Machine-learning estimates, not calculations

ML-estimated r2SCAN+rVV10 predicts that a film of orthorhombic Hf3AlN(021) on orthorhombic NiGe(011) has a work of interfacial separation of 3.65 J m⁻².
ML-estimated r2SCAN+rVV10 gives a film of half-Heusler YPtSb(100) on cubic MgSe2(100) a work of interfacial separation of 1.24 J m⁻².
ML-estimated r2SCAN+rVV10 gives P4/nmm InBi(102) on Cmcm ZrSi2(001) a work of interfacial separation of 1 J m⁻².
ML-estimated r2SCAN+rVV10 predicts that a film of tetragonal Sr4As2O(101) on cubic GeTe(111) has a work of interfacial separation of 0.97 J m⁻².
ML-estimated r2SCAN+rVV10 predicts that a film of bcc Ra(100) on cubic YPt3(100) has a work of interfacial separation of 2.84 J m⁻².
ML-estimated r2SCAN+rVV10 gives a film of orthorhombic ZrSi(111) on tetragonal MgF2(100) (remark: this method failed a lab check: work of separation) a work of interfacial separation of 0.58 J m⁻².
ML-estimated r2SCAN+rVV10 gives Fd-3m ZnGa2O4(110) on Fm-3m LiH(100) a work of interfacial separation of 1.11 J m⁻².
ML-estimated r2SCAN+rVV10 gives Pm-3m NdZn(110) on P63/mmc Ru(0001) a work of interfacial separation of 3.53 J m⁻².
ML-estimated r2SCAN+rVV10 predicts that a film of cubic TiW(110) [bcc (110)] on trirutile MgSb2O6(100) (remark: this method failed a lab check: work of separation) has a work of interfacial separation of 4.55 J m⁻².
ML-estimated r2SCAN+rVV10 predicts that a film of hexagonal Nb3S4(10-10) on body-centered tetragonal In(110) has a work of interfacial separation of 1.46 J m⁻².
ML-estimated r2SCAN+rVV10 gives a film of hexagonal BaAgP(0001) on antifluorite Na2Te(111) a work of interfacial separation of 0.93 J m⁻².
ML-estimated r2SCAN+rVV10 gives a film of cubic YbHg(100) on rhombohedral Ga2O3(01-12) (remark: this method failed a lab check: work of separation) a work of interfacial separation of 2.65 J m⁻².